Calculated results with some random noise added

diamond cubic Si in Fd-3m, nearest-neighbour configuration of a single Si vacancy and Bi occupying one Si site by approximate HSE06 (remark: at or just beyond a band edge in HSE06) → -1/-2 level, VBM-referenced 1.17 eV
WSe2 in P63/mmc, Ag migration by the interstitial mechanism, bulk 2H, charge +1 by approximate r2SCAN → hopping barrier for long-range diffusion (within the (0 0 1) plane) 0.75 eV
polar orthorhombic HfO2, one N atom in place of a host O atom adjacent to substitutional Sc on the Hf site by approximate HSE06 (remark: the host may rearrange around N_O–Sc_Hf(+4); N_O–Sc_Hf(+4) may not be converged; the host may rearrange around N_O(+7); N_O(+7) may not be converged; the host may rearrange around Sc_Hf(+1)) → pair binding energy for a Fermi level at the host's own trapped hole's level 0.49 eV
wurtzite ZnO, substitutional N on the O site and a single Li atom replacing Zn side by side by approximate HSE06 (remark: Li_Zn probably holds its hole too weakly here) → energy gain upon Li_Zn(-1) + N_O(0) → Li_Zn–N_O(-1) 0.18 eV
ZrO2, Zr-site Ga with an adjacent Zr vacancy, q = -5, monoclinic by approximate r2SCAN (remark: The guest and the vacancy have formal charges of one sign, so they may repel, and be kept together only by the definition) → kinetic barrier to long-range diffusion (along [0 1 0]) 2.33 eV
wurtzite GaN, Fe at a Ga site next to substitutional P on the N sublattice by approximate HSE06 → binding energy (positive if they attract) (Fermi level at mid-gap) 0.1 eV
h-BN in P63/mmc, nearest-neighbor pair of a Si_B substitution and a Si atom occupying a B site by approximate HSE06 → binding energy with pair and constituents neutral 1.3 eV
theta-Al2O3, V_Al vacancy beside gallium at an aluminum site by approximate HSE06 → binding energy in the neutral charge state -0.02 eV
HfSiO4 in I41/amd, vacancy on the Si site beside Ti in place of one Hf atom by approximate HSE06 (remark: Ti_Hf–v_Si can rearrange into a lower defect; v_Si can rearrange into a lower defect) → binding energy of the complex formed via Ti_Hf(0) + v_Si(-1) → Ti_Hf–v_Si(-1) 0.95 eV
4H-SiC in P63mc, Si replacing a C atom beside a Ge_Si substitution by approximate HSE06 (remark: Ge_Si–Si_C(0) can rearrange into a lower defect) → binding energy for E_F pinned at mid-gap 0.3 eV
zinc-blende GaAs in F-43m, vacancy on the As site beside Mg on the Ga site by approximate HSE06 (remark: v_As can rearrange into a lower defect) → binding energy (positive if they attract) (Mg_Ga(-1) + v_As(0) → Mg_Ga–v_As(-1)) 1.01 eV
Hf0.5Zr0.5O2 in hafnia's polar orthorhombic form, with Hf and Zr in alternate (001) planes, Ga on Hf's site next to Y on Hf's site by approximate HSE06 → charge-conserving binding energy for Ga_Hf(0) + Y_Hf(-1) → Ga_Hf–Y_Hf(-1) 0.25 eV
ZnTe in F-43m, 1NN complex of a vacant Te site with the Te monovacancy by approximate HSE06 (remark: v_Te–v_Te can rearrange into a lower defect) → ε(+4/+2) referenced to the valence band edge 0.51 eV
β-Si3N4, C on N's site next to interstitial O by approximate HSE06 → binding energy of the +1 complex 2.25 eV
rutile GeO2 in P42/mnm, complex of arsenic in place of one germanium atom and a Sb_Ge substitution by approximate HSE06 → binding energy (positive if they attract) (As_Ge(+1) + Sb_Ge(+1) → As_Ge–Sb_Ge(+2)) -0.37 eV
β-Ga2O3, Be substituting for Ga directly beside a single Li atom replacing Ga by approximate HSE06 → binding energy (positive if they attract) (Be_Ga(0) + Li_Ga(0) → Be_Ga–Li_Ga(0)) 1.08 eV
quartz (SiO2) in P3221, C atom occupying an O site paired with a Sn_Si substitution by approximate HSE06 → 0/-1 thermodynamic level (from VBM) 4.44 eV
TiO2 in I41/amd, La_Ti–V_Ti complex [-5], anatase by approximate HSE06 → migration enthalpy (along [1 0 0]) 2.14 eV
CaF2 in Fm-3m, La on Ca's site next to a vacancy of F by approximate HSE06 (remark: the host may rearrange around La_Ca(-1)) → association energy for La_Ca(-1) + v_F(-1) → La_Ca–v_F(-2) 0.27 eV
bixbyite In2O3, C_O-Ga_In pair by approximate HSE06 → transition level above valence band (+3/+2) 1.95 eV
rhombohedral LaAlO3, nearest-neighbor pair of Mg in place of one Al atom and F in place of one O atom by approximate HSE06 → binding energy (positive if they attract) (Fermi level at the conduction band's bottom) 0.46 eV
Ag, mobile interstitial O, fcc by approximate r2SCAN → migration barrier (in all three dimensions) 0.46 eV
wurtzite BeO, complex of a missing Be atom and a Be vacancy by approximate HSE06 (remark: v_Be–v_Be can rearrange into a lower defect) → 0/-1 transition level relative to the CBM (downward) 7.78 eV
cubic Y2O3 in Ia-3, substitutional Ge on the Y sublattice beside substitutional Ge on the Y sublattice by approximate HSE06 → thermodynamic charge transition level (+2/0) from the valence band 3.4 eV